{"compound": "CsRbPbF6", "space_group": "P312, trigonal", "system": "(11-22) face, from the bulk band edges", "method": "ML-r2SCAN meta-GGA", "ionization energy [eV]": 8.67}
{"compound": "GaP with an a-Ti0.7Mg0.3O1.7 overlayer", "method": "ML-r2SCAN with hybrid band edges", "remark": "a learned potential made the glass; this method failed a lab check", "electron barrier [eV]": 0.35}
{"compound": "Sr6Ag5Zn", "space_group": "Cmmm", "method": "ML-r2SCAN meta-GGA", "plasma frequency [eV]": 4.63}
{"compound": "AlFeO3", "space_group": "Cmm2, orthorhombic", "system": "Pt incorporated on the Fe sublattice", "method": "ML-r2SCAN with HSE06 band edges", "remark": "further charges may be stable", "transition level above valence band (+1/0) [eV]": 2.30}
{"compound": "Ga2TeSe2", "space_group": "I41md, tetragonal", "system": "N incorporated on the Te sublattice", "method": "ML-HSE06 hybrid DFT", "remark": "further charges may be stable", "transition level above valence band (0/-1) [eV]": 0.73}
{"compound": "CuScGaO4", "space_group": "P2/m", "system": "Cu vacancy, in the growth that favours it most", "method": "ML-r2SCAN with HSE06 band edges", "remark": "further charges may be stable", "formation energy with Fermi level in mid gap [eV]": 1.64}
{"compound": "I4/mmm Na3PaF8(112) on P42/mnm SnO2(100)", "method": "ML-r2SCAN+rVV10", "remark": "this method failed a lab check", "work of separation [J/m²]": 0.79}
{"compound": "CsSb2Sc3Te6", "space_group": "C2/m, monoclinic", "system": "(010) face, from the bulk band edges", "method": "ML-HSE06 hybrid DFT", "ionization energy [eV]": 4.49}